The room-temperature ML-estimated Young's modulus of Ti0.89Hf0.11N is 487 GPa.
The room-temperature ML-estimated Young's modulus of Hf0.1Ta0.9 is 127 GPa.